compound & space group & case & functional & remark & result \\
\hline
tetragonal cesium orthotitanate (Cs₄TiO₄) & P4₂/nmc & - & ML-r²SCAN & - & elastic modulus (E) 24.8 GPa \\
MgMn5Pt9O22 & Cm & - & ML-r²SCAN & - & ionic permittivity 4.48 \\
monoclinic copper nickel oxide (CuNiO₂) & C2/m & - & ML-r2SCAN+U & - & site magnetic moment (max.) 1.66 μB \\
monoclinic intermetallic Y₈Al₂NiAg₃ & P2₁/m & - & ML-r²SCAN & - & C33 88 GPa \\
ZrO2 & P21/c & Nb on Zr's site & ML-r2SCAN with HSE06 band edges & further charges may be stable & acceptor level (1−/0) below Ec 0.89 eV \\
monoclinic B12 H12 Sn1 & C2/c & - & ML-r2SCAN shifted to the HSE06 gap & - & predicted absorption edge offset above Eg 0.107 eV \\
monoclinic Al1 Ge2 Ir9 Ti6 & C2/c & - & ML-r²SCAN & - & ρ0λ product 21.0 ×10⁻¹⁶ Ω m² \\
tetragonal intermetallic Sc₂Mg₂Ag₃Zn & P4̄m2 & - & ML-r²SCAN & - & spectral width of the hyperbolic regime 0.000 eV \\
MnAlTe4 & P2/m & - & ML-r2SCAN+rVV10 & - & largest principal plasma frequency 3.65 eV \\
orthorhombic In1 O3 Sb1 & Pnma & at a temperature of 300 K & ML-r²SCAN & - & 90% thermal conductivity accumulation frequency 201 1/cm \\
monoclinic As1 Mg1 Sb1 Sr1 & C2/m & - & ML-r2SCAN+rVV10 & - & imaginary permittivity ε″ at 633 nm 5.3 \\
Pnma Ca₂SiO₄(100) on top of P2₁2₁2₁ Ag₂GeO₃(001) & - & - & ML-r2SCAN+rVV10 with HSE06 band edges & - & barrier height for electrons going from the substrate to the film 3.44 eV \\